Estimated by a model fitted to DFT

ML-predicted r2SCAN+rVV10 predicts that a Pm-3m NbO(110)/Pnma LaInO3(100) junction (remark: this method failed a lab check: work of separation) has a work of separation per unit area of 2.2 J m-2.
ML-predicted r2SCAN+rVV10 predicts that P63mc MoN(10-11) on P6/mmm YGa2(0001) has a work of separation per unit area of 3.3 J m-2.
ML-predicted r2SCAN+rVV10 gives a Fd-3m LaMg2(111)/P63/mmc MoS2(0001) junction (remark: this method failed a lab check: work of separation) a work of separation per unit area of 1.3 J m-2.
ML-predicted r2SCAN+rVV10 gives a Pn-3m SiC2N4(100)/P42/mnm MnF2(110) junction a work of separation per unit area of 1.2 J m-2.
ML-predicted r2SCAN+rVV10 gives Cmcm YGe(010) on Im-3m Nb(110) a work of separation per unit area of 3.1 J m-2.
ML-predicted r2SCAN+rVV10 gives a Fm-3m ZrC(100)/Cmcm ScGe(010) junction a work of separation per unit area of 1.8 J m-2.
ML-predicted r2SCAN+rVV10 gives a Cmcm YSi(010)/P4/mmm PdHg(110) junction a work of separation per unit area of 2.2 J m-2.
ML-predicted r2SCAN+rVV10 predicts that P-3m1 Ni2In3(01-11) on P21/c Ag2SiS3(001) (remark: this method failed a lab check: work of separation) has a work of separation per unit area of 1 J m-2.